Rough figures, taken from calculations and perturbed at random

Task: estimate the approximate HSE06 result for one Mg atom in place of a host Hf atom with the Al_Hf substitutional defect as its nearest neighbour in polar orthorhombic HfO2 (remark: the host may rearrange around Al_Hf–Mg_Hf(0); the host may rearrange around Mg_Hf(0)).
Answer: energy gain upon Al_Hf(0) + Mg_Hf(0) → Al_Hf–Mg_Hf(0) 1.65 eV